Neural-network predictions

formula & functional & remark & work of separation [J/m²] \\
\hline
I4/mmm Ba₄As₂O(101) grown on F4̄3m InP(110) & ML-r2SCAN+rVV10 & this method failed a lab check & 0.86 \\